We used a machine-learned model to estimate what the named method would give for every value below; these are not calculations or measurements. Some random noise has been added.

We consider an interface holding manganese at 0.27 monolayer coverage between W(110) and WC-ended W2C(110) (remark: not checked against measurements), for which the estimated r2SCAN meta-GGA relaxed separation work is about 4.80 J/m2.
Q: What is the estimated r2SCAN+rVV10 relaxed separation work (lower of the values for leaving the impurity on the film or on the substrate) for a film of Cu(111) on MgGa2O4(001) with 7.2 atoms/nm² of nitrogen at the interface (remark: this method failed a lab check: a work of adhesion's change between two substrates)? A: about 0.5 J/m2.
Modelling an overlayer of TiN(001) on Zr-ended ZrB2(0001) with 1.2e15 boron atoms per square centimetre at the buried interface (remark: not checked against measurements) with estimated r2SCAN meta-GGA, one finds that the interfacial work of separation (both surfaces relaxed, impurity retained by the one that binds it more strongly) is 2.9 J/m2.
Within the estimated r2SCAN meta-GGA approximation, the work of separation (relaxed separated slabs minus the joined interface, per unit area, with the impurity on its preferred side) for NaF(001) covered first with 3.2 atoms of chlorine per square nanometre and then with Cr(110) (remark: not checked against measurements) takes the value 0.02 J/m2.
In this work, the relaxed separation work (lower of the values for leaving the impurity on the film or on the substrate) for Rh(001) on O-ended PdCoO2(0001) with zirconium at 4.9 atoms per nm² between them (remark: not checked against measurements) at the estimated r2SCAN meta-GGA level is about 3.96 J/m2.
Going by estimated r2SCAN meta-GGA, the relaxed work of separation (cost per unit area of detaching the film, with the impurity on the more favourable face) for the Ni(111)-on-baddeleyite-type HfO2(001) interface carrying fluorine at an areal density of 13.9 nm^-2 (remark: not checked against measurements) should be 1.0 J/m2.
As for the Al(001)/Mg-ended KMgF3(001) boundary decorated with 8.9 oxygen atoms per square nanometre (remark: this method failed a lab check: a work of adhesion's change between two substrates), the interfacial work of separation (both surfaces relaxed, impurity retained by the one that binds it more strongly) with estimated r2SCAN+rVV10 comes out at about 0.95 J/m2.
